Surrogate-model predictions

ML-predicted r2SCAN+rVV10 predicts that CuPd(110) on MoB(112) (α-MoB structure) (remark: this method has passed no lab check, and failed one on pairs that react) has a separation work of 3.87 J/m^2.
ML-predicted r2SCAN+rVV10 predicts that a film of hexagonal Hf5Al3N(0001) on tetragonal barium trisulfide (100) (remark: this method failed a lab check: work of separation) has an ideal work of separation (W_sep) of 3.86 J/m^2.
ML-predicted r2SCAN+rVV10 gives a film of cubic vanadium(110) on tetragonal V3B2(100) an ideal work of separation (W_sep) of 5.85 J/m^2.
ML-predicted r2SCAN+rVV10 gives a film of tetragonal V3B2(100) on cubic potassium bromide (100) (remark: this method failed a lab check: work of separation) an ideal work of separation (W_sep) of 0.79 J/m^2.
ML-predicted r2SCAN+rVV10 gives a film of orthorhombic BaPd(010) on orthorhombic neodymium orthoborate (101) (remark: this method failed a lab check: work of separation) an ideal work of separation (W_sep) of 0.7 J/m^2.
ML-predicted r2SCAN+rVV10 gives a film of cubic rubidium fluoride (100) on cubic cadmium fluoride (111) an ideal work of separation (W_sep) of 0.27 J/m^2.
ML-predicted r2SCAN+rVV10 gives a film of orthorhombic zirconium disilicide (010) on cubic MgPd(110) an ideal work of separation (W_sep) of 2.97 J/m^2.
ML-predicted r2SCAN+rVV10 gives a film of hexagonal tungsten diboride (0001) on cubic BaNbO3(100) an ideal work of separation (W_sep) of 2.94 J/m^2.
ML-predicted r2SCAN+rVV10 gives a film of cubic PaIr3(110) on tetragonal TaNi2(110) an ideal work of separation (W_sep) of 5.39 J/m^2.
ML-predicted r2SCAN+rVV10 predicts that beryllium(0001)/zirconia(001) (tetragonal zirconia type) (remark: this method failed a lab check: a work of adhesion's change between two substrates) has a separation work of 1.02 J/m^2.
ML-predicted r2SCAN+rVV10 gives Fm-3m Ni(110) on I-42d AgAlS2(101) (remark: this method failed a lab check: work of separation) an ideal work of separation (W_sep) of 1.96 J/m^2.
ML-predicted r2SCAN+rVV10 predicts that a film of tetragonal ditungsten boride (001) on hexagonal nickel antimonide (10-11) has an ideal work of separation (W_sep) of 4 J/m^2.
ML-predicted r2SCAN+rVV10 predicts that Cmcm YGe3(010) on R3m ZrCl2(0001) (remark: this method failed a lab check: work of separation) has an ideal work of separation (W_sep) of 0.63 J/m^2.
ML-predicted r2SCAN+rVV10 predicts that nickel monoaluminide (110)/Al-terminated 211 MAX-structured vanadium aluminum carbide (0001) (remark: this method has passed no lab check, and failed one on pairs that react) has a separation work of 3.09 J/m^2.
ML-predicted r2SCAN+rVV10 gives a film of tetragonal Ga2AsP(100) [zincblende (110)] on tetragonal lanthanum fluorosulfide (001) an ideal work of separation (W_sep) of 0.46 J/m^2.
ML-predicted r2SCAN+rVV10 predicts that a film of cubic chromium(110) on rhombohedral copper aluminum oxide (01-12) (remark: this method failed a lab check: work of separation) has an ideal work of separation (W_sep) of 1.89 J/m^2.